ML estimates for possibly hypothetical materials (not calculations)

* tetragonal Cu₂F₆Pt [I4/mcm]: ML-r2SCAN+U bulk modulus 77 GPa
* trigonal Hg₃LiMg₅P₅Se [P3m1]: ML-HSEsol predicted band gap 1.2 eV
* rhombohedral Cu₂Pd₉V₂Y₄Zn [R3̄m]: ML-r2SCAN meta-GGA phonon-limited resistivity at 300 K 61 μΩ cm
* cubic yttrium(III) sulfide (Y₂S₃) [Ia3̄], yttrium vacancy migration, ion charge: 3, path: the easiest: ML-r2SCAN on a learned potential's paths migration barrier 1.6 eV
* cubic AmCl₆LiRb₂ [Fm3̄m]: ML-r2SCAN+rVV10 shear modulus 13 GPa
* Ce(001) on BN(0001) (layered boron nitride structure): ML-r2SCAN+rVV10 (remark: this method failed a lab check) work of separation 0.5 J/m²
* Ca10MoSe7O33 [Pccm], (010) surface, from the bulk band edges: ML-r2SCAN meta-GGA ionization energy 6.5 eV
* monolayer MoSSe (Se side down) on Sc(0001): ML-r2SCAN+rVV10 with HSE06 band edges (remark: this method failed a lab check) electron barrier 0.7 eV
* tetragonal KNaNbNdO₅ [P4/nmm], (001)-oriented surface, from the bulk band edges: ML-r2SCAN meta-GGA (remark: 4f levels left out) ionization energy 4.3 eV
* monoclinic As₄Ba₃Sn₂ [C2/c], (010)-oriented surface, from the bulk band edges: ML-HSE06 hybrid DFT ionization energy 3.7 eV
* hexagonal CdS(112̄0) on Cu(100), coincidence cell 2: ML-r2SCAN+rVV10 (remark: this method failed a lab check) work of separation 1.4 J/m²
* WO3 [Pbcn], N on O's site, in the growth that favours it most: ML-r2SCAN with HSE06 band edges (remark: further charges may be stable) formation energy with Fermi level in mid gap 3.0 eV
* Sr3SiTeSe4 [I4/mcm]: ML-r2SCAN meta-GGA electronic permittivity by r2SCAN 5.9
* Cd₀.₁₈₇₅Mg₀.₈₁₂₅Te/Hg₀.₃₇₅Cd₀.₆₂₅S₀.₅₆₂₅Te₀.₄₃₇₅ on a (001) CdTe substrate: ML-HSE06 + SOC (remark: this method failed a lab check) hole barrier from the first layer into the second -0.4 eV
* BaSe₃(100) on SrUO₄(011̄2): ML-r2SCAN+rVV10 (remark: this method failed a lab check) work of separation 0.6 J/m²
* triclinic FMnNbO₄ [P1̄]: ML-HSE06 hybrid DFT electronic permittivity 5.3
* orthorhombic CoNbO₄ [P2₁2₁2]: ML-r2SCAN meta-GGA electronic permittivity 8
* amorphous 71.8HfO₂–16.7Al₂O₃–11.5La₂O₃ (mol%): ML-r2SCAN+rVV10 (remark: a learned potential made the glass) formation energy -3.6 eV/atom
* GaN(0001̄)/Au₂Ga interface: ML-r2SCAN meta-GGA interface energy 0.9 J/m²
* cubic Fr₂O₆TeTi [Fm3̄m], (100)-oriented surface: ML-r2SCAN meta-GGA ionization energy 4.0 eV
* amorphous Sb₁₅Ge₁₇Ga₁₁S₅₇: an ML model of a learned potential density 3.6 g/cm³
* Cd5TeS4 [I-4m2], Te on Cd's site: ML-DD-RSH-CAM (remark: further charges may be stable) transition level above valence band (+1/0) 0.6 eV
* 1T-TaSe₂ contact to BiOBr monolayer: ML-r2SCAN+rVV10 unrelaxed work of separation 0.2 J/m²
* 3C-SiC(110)/MnAlGe interface: ML-r2SCAN with HSE06 band edges (remark: this method failed a lab check) electron barrier 0.5 eV
* monolayer BiOI on ZrSiSe: ML-r2SCAN+rVV10 unrelaxed work of separation 0.2 J/m²
* monoclinic vanadium(V) oxide (V₂O₅) [P2₁/m], Cr_V defect: ML-HSE06 hybrid DFT (remark: further charges may be stable) transition level above valence band (+1/0) 0.9 eV
* trigonal barium magnesium tantalate (Ba₃MgTa₂O₉) [P3̄m1], W_Ta defect: ML-r2SCAN with HSE06 band edges (remark: further charges may be stable) transition level above valence band (0/-1) 4.2 eV
* amorphous Sn₅Ge₉Sb₇S₇₉: ML-r2SCAN meta-GGA (remark: a learned potential made the glass) static dielectric constant 8
* ZrS₂(0001)/c-BN(110) heterojunction: ML-r2SCAN+rVV10 with HSE06 band edges valence offset (film less substrate) 1.1 eV
* Rh₃W on a-Al₂O₃: ML-r2SCAN meta-GGA (remark: a learned potential made the glass; this method failed a lab check) effective work function 4.6 eV
* amorphous SiO2/HfO2 with an oxide layer of 75% U and 25% Nb: ML-r2SCAN meta-GGA (remark: a learned potential made the glass; this method failed a lab check; the HfO2 is largely crystalline) threshold shift -0.25 V
* KNbO3/BaZrO3 on CaTiO3(001): an ML model of a dielectric-dependent hybrid + SOC (remark: this method failed a lab check) electron barrier from the first layer into the second 2.1 eV